These calculated values have been blurred a little, so none is exact.

We consider F (interstitial) at the boundary between the Si0.5Ge0.5 layer and the underlying Si(001) (0.84×10¹⁴ atoms/cm²) (remark: the alloy is an ordered stand-in), for which the approximate r2SCAN meta-GGA impurity segregation energy (interface minus bulk Si0.5Ge0.5) is about 0.04 eV.
The approximate HSE06 hybrid DFT value of the E_b (neutral defects, energy released on pairing) for Zr on Y's site next to a vacancy of O in cubic Y2O3 (Ia-3) is about 0.3 eV.
The approximate HSE06 hybrid DFT prediction for the double acceptor level (-1/-2) below E_c of Al on Hf's site next to W on Hf's site in HfZrO4 (Pc, an ordered alloy) is about 0.72 eV.
For the impurity segregation energy (interface minus bulk Si0.5Ge0.5) of Na as an interstitial at the interface of Si0.5Ge0.5 on Ge(001) (0.78×10¹⁴ per cm²) (remark: the alloy is an ordered stand-in), approximate r2SCAN meta-GGA yields 0.0 eV.
